Estimated by a model fitted to DFT

Compound, Functional, Work of separation W_sep [J m-2]
film of ZrTe3(001) on VB(001), estimated r²SCAN+rVV10, 1.69
film of Mg(0001) on TbHg(111), estimated r²SCAN+rVV10, 1.57
film of CaTe(100) on CdCl2(0001), estimated r²SCAN+rVV10, 0.21
film of Al(110) on NdCd(100), estimated r²SCAN+rVV10, 2.29
film of Tc(10-10) on ThP(100), estimated r²SCAN+rVV10, 2.88
film of PtSe2(0001) on Hf5Ge3(10-10), estimated r²SCAN+rVV10, 2.28
film of SrAgP(0001) on GaSb(111)A, estimated r²SCAN+rVV10, 1.48
film of ThNi2(0001) on monoclinic MoO2(010), estimated r²SCAN+rVV10, 2.63
film of TiTe2(0001) on Co2MnSi(111), estimated r²SCAN+rVV10, 2.38
Fm-3m Ca(100) on Cmce Ga(111), estimated r²SCAN+rVV10, 2.12
Pmmn Cu3Ge(100) on Pm-3m PrB6(111), estimated r²SCAN+rVV10, 1.71
Pm-3n V3Sn(100) on P4/nmm InBi(001), estimated r²SCAN+rVV10, 2.05